Estimates from a network trained on simulations for possibly hypothetical materials (not calculations).

two-layer InS by ML-r2SCAN+rVV10 (remark: this method failed a lab check) => work of separation 0.244 J/m²